ML estimates for possibly hypothetical materials:

At the ML model of the study of adsorption in HSE06 (starting from r²SCAN's structures) level, the (10-14) surface plane of tin carbide (SnC) (space group R-3m, No. 166) shows an E_ads(H) from HSE06 of -0.85 eV.
According to ML-r²SCAN on a learned potential's paths, interstitial Ca (Ca(i)) diffusion in calcium hafnium oxide (CaHfO3) (space group P4mm, No. 99) (ion charge: 2, path: the easiest) has a migration barrier of 0.69 eV.
At the ML-r²SCAN+U level, magnesium manganese oxide (Mg2Mn3O8) (space group P1, No. 1) shows a valence-band hole effective mass of 7.6 m0.
According to ML-HSE06, V(O) in LuSbO4 (space group I41/amd, No. 141) (remark: further charges may be stable) has an ε(+/0) − Ev of 1.93 eV.